# Values estimated by a neural network

formula; symmetry; theory; static permittivity
RbCu2Al3O6; R-3m; ML-hybrid DFT (HSE06); 9.2
MgPbO2; Pna21; ML-hybrid DFT (HSE06); 12.7
C9H20N4; Cmc21; ML-DFT (r2SCAN); 3.62
Cu2P7; #12; ML-r2SCAN and r2SCAN+rVV10; 12.8
ZnGaSe; #14; ML-r2SCAN and r2SCAN+rVV10; 16.8
Sc4Ge2O9; #9; ML-r2SCAN+U, with HSE06's ε∞; 15.9
Sr2ErTaO6; P21/c; ML-DFT (r2SCAN); 26.9
Zn2MnF6; #146; ML-r2SCAN+U, with HSE06's ε∞; 7.1
lithium thioindate; #227; ML-DFT (r2SCAN); 21.8
GeAsS; #52; ML-r2SCAN and r2SCAN+rVV10; 10.0
Ca2YSbO6; #148; ML-DFT (r2SCAN); 18.3
MgMn7V2In14Sn7Br48; P21/c; ML-r2SCAN+rVV10 and HSE06; 18.7
GaInSe3; Cc; ML-r2SCAN and r2SCAN+rVV10; 10.8
SnGeIrRuF4; #15; ML-r2SCAN and r2SCAN+rVV10; 24.5
ZnCdSi2N4; I-4; ML-DFT (r2SCAN); 10.0
Na2AsTe3; #2; ML-r2SCANh; 11.8
Ba4Sn3RuO12; #187; ML-DFT (r2SCAN); 20.0
ZnGaPTe; R3m; ML-r2SCAN+rVV10; 11.5
Mg5Zn4O9; #107; ML-r2SCAN and HSE06; 13.9
YbIn2S4; Cccm; ML-DFT (r2SCAN); 13.3
ZrSc7ZnCo7Se16; #8; ML-r2SCAN and r2SCAN+rVV10; 21.9
Ba2AlH7; #15; ML-DFT (r2SCAN); 11.1
Rb3Ca3GaP4; #186; ML-DFT (r2SCAN); 11.9
TaV2WO6; R3; ML-r2SCAN+U and HSE06; 16.4